Compound & Symmetry & Case & Method & Remark & Result \\
\hline
Fm-3m Ca(110) on Fddd BaAu2P4(111) & - & - & ML-r²SCAN+rVV10 with HSE06 band edges & this method failed a lab check & n-type Schottky barrier height 0.07 eV \\
NaZnMoF$_6$ & P-31c, trigonal & (3-1-21) facet & ML-DFT (r2SCAN) & - & ionization potential 5.40 eV \\
Si$_{15}$H$_8$F$_3$MoO$_2$ & Cc, monoclinic & - & ML-r²SCAN+rVV10 & - & m$_h$* 2.37 mₑ \\
Ba$_3$AgBiO$_6$ & R-3c, rhombohedral & (10-11) facet, from the bulk band edges & ML-hybrid DFT (HSE06) & - & ionization potential 4.89 eV \\
a-SiO$_2$/(Al,Zr)O$_x$/a-HfO$_2$ (Al:Zr = 50:50 in the interlayer) & - & - & ML-DFT (r2SCAN) & a learned potential made the glass; this method failed a lab check; the HfO2 is largely crystalline & threshold voltage shift 0.038 V \\
amorphous yttrium silicon strontium oxide (Y$_{0.36}$Si$_{0.32}$Sr$_{0.32}$O$_{1.5}$) & - & - & ML-DFT (r2SCAN) & a learned potential made the glass & estimated band gap E$_g$ including band-tail states 4.21 eV \\
LaTiPO6 & P3 & - & ML-DFT (r2SCAN) & - & incompressibility 148 GPa \\
Ba$_2$Fe$_6$O$_{11}$ & P3m1, trigonal & T = 300 K & ML-r²SCAN+U & - & κ$_{lat}$ without phonon-isotope scattering 1.77 W/m·K \\
Cu$_2$BeZnTe$_4$ & I-4, tetragonal & - & ML-DFT (r2SCAN) & - & shear modulus G 15.5 GPa \\
Ba(110) on BaO-ended BaZrO3(001) (cubic perovskite structure) & - & - & ML-r²SCAN+rVV10 & this method failed a lab check & work of separation 0.74 J m-2 \\
Tl$_2$BaO$_2$ & P4$_2$/n, tetragonal & - & ML-r²SCAN+rVV10 & - & conduction-band effective mass 0.49 mₑ \\
KAg$_3$Ge$_2$O$_6$ & P1, triclinic & - & ML-hybrid DFT (HSE06) & - & estimated bandgap energy 1.92 eV \\
CeCu4Pd2Rh5 & Pca21 & (110) surface & ML-DFT (r2SCAN) & - & surface energy per unit area 1.78 J m-2 \\
Mg$_2$HgAsP & Cmc2$_1$, orthorhombic & - & ML-r²SCAN+rVV10 & - & formation energy from the elements -0.46 eV atom⁻¹ \\
junction between β-Ga$_{1.75}$Al$_{0.25}$O$_3$ and β-Al$_{1.25}$In$_{0.25}$Ga$_{0.5}$O$_3$ on a (−201) β-Al$_{0.75}$In$_{0.25}$GaO$_3$ substrate & - & - & an ML model of a dielectric-dependent hybrid+SOC & this method failed a lab check & conduction band discontinuity ΔE$_c$ (positive if higher in the second layer) 0.62 eV \\
Ir$_2$CrO$_7$ & P-1, triclinic & - & ML-r²SCAN+rVV10 & - & formation energy from the elements -1.21 eV atom⁻¹ \\
c-BN(001)/V$_3$Si interface & - & - & ML-r²SCAN with HSE06 band edges & this method failed a lab check & n-type Schottky barrier height 3.18 eV \\
Er$_2$Lu$_3$Mg$_3$Cr$_3$S$_{15}$ & P2, monoclinic & (011) facet & ML-DFT (r2SCAN) & - & surface energy per unit area 0.79 J m-2 \\
a-Se-Ge-Te-S (33 at.% Ge, 17 at.% Te and 3 at.% S, balance Se) & - & - & ML-r²SCAN with HSE06's shift & a learned potential made the glass; this method failed a lab check & estimated E$_{Tauc}$ 1.10 eV \\
junction between Al$_{0.625}$Ga$_{0.375}$As$_{0.125}$P$_{0.875}$ and Ga$_{0.875}$In$_{0.125}$As on a (001) InP substrate & - & - & ML-HSE06+SOC & this method failed a lab check & valence band discontinuity ΔE$_v$ (positive if higher in the first layer) -0.48 eV \\
a-Sb-H-Si (14 at.% H and 12 at.% Si, balance Sb, 2.152 g/cc) & - & - & ML-r²SCAN+rVV10 & a learned potential made the glass & formation energy relative to the pure elements 0.25 eV atom⁻¹ \\
amorphous SiO2/HfO2 with an oxide layer of Rb, at 10.9×10¹⁴ cations/cm² & - & - & ML-DFT (r2SCAN) & a learned potential made the glass; this method failed a lab check; the HfO2 is largely crystalline & threshold voltage shift -2.192 V \\
KLuMg$_6$S$_8$ & R-3m, rhombohedral & - & ML-r²SCAN+rVV10 & - & isotropic average of the lattice thermal conductivity tensor at 300 K without isotopic disorder (phonon Boltzmann equation, r2SCAN meta-GGA) 10.6 W/m·K \\
In$_6$WO$_{12}$ & R-3, rhombohedral & - & ML-DFT (r2SCAN) & - & static relative permittivity 36.3 \\
In$_2$GeSe & I-42d, tetragonal & N$_{Ge}$ & ML-r²SCAN+rVV10 with HSE06 band edges & further charges may be stable & (+/0) charge transition level above the VBM 0.44 eV \\
crystalline RuTa on amorphous Al2O3 with 7 O/nm² between them & - & - & ML-DFT (r2SCAN) & a learned potential made the glass; this method failed a lab check & EWF 4.71 eV \\
Nb$_2$Co$_4$GaGe & R-3m, rhombohedral & - & ML-DFT (r2SCAN) & - & incompressibility 209 GPa \\
Ac$_2$Rh$_4$P$_3$ & Cmce, orthorhombic & - & ML-DFT (r2SCAN) & - & plasma frequency ω$_p$ 2.23 eV \\
Ba$_3$Cr$_2$TiO$_9$ & P6$_3$mc, hexagonal & - & ML-hybrid DFT (HSE06) & - & optical dielectric constant 5.36 \\
C13H8AuN3S2 & C2 & neutral N vacancy, N-rich & ML-r²SCAN+rVV10 & - & defect formation enthalpy ΔH$_f$ 1.64 eV \\
CaSc2Ga10Ni5Ag2 & Pmmm & - & ML-DFT (r2SCAN) & - & estimated bandgap energy 0.00 eV \\
Fe(110) (Im-3m)/GaS(0001) (P6$_3$/mmc) junction & - & - & ML-r²SCAN+rVV10 & this method failed a lab check & work of separation 0.95 J m-2 \\